Properties predicted by machine learning for materials that may not exist (not simulated directly):

Q: What does ML-r2SCAN meta-GGA give for Sc3NS2 (#12)?
A: The sunlight absorbed by an opaque piece is 50.9 %.

Task: estimate the ML-r2SCAN meta-GGA result for HfFeRhZn (#47).
Answer: sunlight absorbed by an opaque piece 44.0 %